Predictions of a model fitted to DFT for possibly hypothetical materials (not first-principles results)

ML-r2SCAN+U run on GaScV4O8 in #119 finished: shear modulus μ = 71 GPa
ML-r2SCAN+rVV10 run on bilayer TaGe2O2 (remark: this method failed a lab check) finished: separation energy per unit area = 0.391 J/m^2
ML-LDA run on platinum digermanide (PtGe2) in #225, (331) face finished: surface formation energy = 0.91 J/m^2
ML-r2SCAN run on Sc4Ti3O12 in #4 finished: hole effective mass mh* = 6.3 mₑ
ML-r2SCAN and r2SCAN+rVV10 run on MgSiSb2 in I-42d finished: clamped-ion dielectric permittivity ε(∞) = 10.8
ML-RPBE run on SrTi3O4 (010) surface in #63 finished: ΔE_O (RPBE) = -1.73 eV
ML-r2SCAN run on Mg2Zr6N9 in #12 (remark: without LO-TO splitting) finished: maximum zone-center phonon frequency (no LO-TO splitting) = 679 cm⁻¹
ML-r2SCAN run on Re2Au9Ir in #2 finished: ωp = 3.53 eV